triclinic PuH$_{2}$CP$_{2}$O$_{6}$ (space group P1)
functional: ML-r²SCAN+U
energy separation to the next valence band of the same spin: 0.044 eV

Ba2PuMn2Zn5F22 (space group P-1)
functional: ML-DFT-r2SCAN
energy separation to the next valence band of the same spin: 0.082 eV

CrIrTaO6 (space group P42nm)
functional: ML-r²SCAN+U
energy separation to the next valence band of the same spin: 0.004 eV

In4Mo2O15 (space group Cmcm)
functional: ML-r²SCAN+U+rVV10
energy separation to the next valence band of the same spin: 0.006 eV

triclinic Ca$_{9}$Sb$_{3}$Co$_{4}$O$_{24}$ (space group P1)
functional: ML-r²SCAN+U
energy separation to the next valence band of the same spin: 0.054 eV

tetragonal KRbCuCl$_{4}$ (space group P$\bar{4}$)
functional: ML-r²SCAN+rVV10
energy separation to the next valence band of the same spin: 0.083 eV

rhombohedral Sr$_{2}$CoV$_{3}$O$_{8}$ (space group R$\bar{3}$m)
functional: ML-r²SCAN+U
energy separation to the next valence band of the same spin: 0.019 eV

triclinic RbOsH$_{2}$Br$_{8}$ (space group P$\bar{1}$)
functional: ML-r²SCAN+rVV10
energy separation to the next valence band of the same spin: 0.046 eV

orthorhombic Na$_{4}$CoF$_{7}$ (space group Imma)
functional: ML-r²SCAN+U
energy separation to the next valence band of the same spin: 0.010 eV

orthorhombic Cs$_{4}$Mn$_{8}$I$_{5}$Cl$_{15}$ (space group Cmcm)
functional: ML-r²SCAN+U+rVV10
energy separation to the next valence band of the same spin: 0.002 eV

orthorhombic Cr$_{2}$In$_{3}$Mo$_{5}$O$_{16}$ (space group Cmcm)
functional: ML-r²SCAN+U
energy separation to the next valence band of the same spin: 0.017 eV

cubic CaMn$_{31}$O$_{32}$ (space group Pm$\bar{3}$m)
functional: ML-DFT-r2SCAN
energy separation to the next valence band of the same spin: 0.003 eV